formula & space group & case & theory & remark & result \\
\hline
WP₂ (tungsten diphosphide) & P6₂22 & phosphorus vacancy migration, path: the easiest & ML-HSE06 on a learned potential's paths & - & migration barrier 0.78 eV \\
Ag (111) deposited on 4H SiC (10-10) & - & - & ML-r2SCAN+rVV10 with HSE06 band edges & this method failed a lab check & electron barrier 1.92 eV \\
Rb₂BaZn₂O₄ & R32 & - & ML-r²SCAN & - & hole mass 4.4 m_e \\
K₃Tl(SeO₄)₂ & P-3m1 & - & ML-r2SCAN+rVV10 & - & shear modulus 15.5 GPa \\
MgIn₂O₄ (magnesium indate) & P4₁22 & (112)-oriented surface & ML-r²SCAN & - & surface energy 1.44 J/m2 \\
KAgCl₃ & I4/mmm & - & ML-HSEsol & - & energy of formation -1.18 eV/atom \\
Y₇Ga₂₄NbO₄₈ & R-3 & - & ML-HSE06 & - & predicted band gap 1.52 eV \\
LaRh₆Pb₄ & Ccce & - & ML-r²SCAN & - & plasma frequency 2.56 eV \\
SiGe (100) covered by ZrNi₃ & - & - & ML-r²SCAN & - & interface energy 0.39 J/m² \\
Dy6CoCu2SiSe7S7 & P-1 & - & ML-r2SCAN+rVV10 & - & mean electron mass 6.7 m_e \\
AlAs/Al₀.₁₂₅Ga₀.₈₇₅As₀.₇₅Sb₀.₂₅ heterojunction, pseudomorphic on In₀.₃₇₅Ga₀.₆₂₅As(001) & - & - & ML-HSE06+SOC & this method failed a lab check & hole barrier from the first layer into the second -0.70 eV \\
Ca₂Ta₂Al₁₄Fe₄Pd & P4/mmm & Al/Ta site exchange, charge: 0 & ML-r²SCAN & - & energy to exchange two nearby atoms 1.20 eV \\